Compound & Symmetry & Method & Result \\
\hline
LaP4O9 & P2/c & ML-r2SCAN+U & Young's modulus 56 GPa \\
InIr₂Tb & P6₃/mmc & ML-r2SCAN & plasmonic quality −ε1/ε2 at 633 nm 0.22 \\
Cs₂FrH₃ & P3̄m1 & ML-r2SCAN+rVV10 & electron density of states mass 0.85 m_e \\
In₃Mg₂BaF₉ & Cc & ML-r2SCAN+rVV10 & Young's modulus 53 GPa \\
GaBe₂AgSe₄ & I4̄2m & ML-r2SCAN & Poisson ratio 0.297 \\
Cs₃Mg₂Si & R3̄m & ML-r2SCAN & bulk over shear modulus 1.86 \\
BiAgCa₅F₁₄ & I422 & ML-r2SCAN & isochoric specific heat at 298 K 0.591 J/(g K) \\
GaLu₃O₆ & Pc & ML-r2SCAN & vibrational free energy (100 K) 59.3 meV/atom \\
Cu₂KF₅ & C2/c & ML-r2SCAN & volume 13.3 Å³/atom \\
SnPt₅Ca₂ & I4mm & ML-r2SCAN & resistivity times mean free path 26.2 ×10⁻¹⁶ Ω m² \\
Ga₂Cu₂MgCa & P3̄m1 & ML-r2SCAN & bulk over shear modulus 1.59 \\
Cu₂MgGe & I4₁/amd & ML-r2SCAN & interband ε2 (5 eV) 6.23 \\